Estimates, from a fitted model

Columns: ML-estimated bulk modulus [GPa]; ML-estimated indentation hardness [HV]; ML-estimated total thermal conductivity [W/(cm K)]
O8 Pt1 Sr1 V2, 65, 632, 0.0244
ScMoFe0.25Cr0.75, 150, 619, 0.171
S4 Sb2 Zn1, 25, 110, 0.0117
Ag1 Ga3 N9 Nb1 Sr6, 90, 731, 0.0168
Ca3 O7 W2, 140, 900, 0.0357
KW2O6, 150, 780, 0.110
H1 I13 Re3, 12, 110, 0.0073
Na6HfTe2O11, 74, 390, 0.0188